## Al2CoSc (space group Pnma)
ML-DFT-r2SCAN results
C11: 196 GPa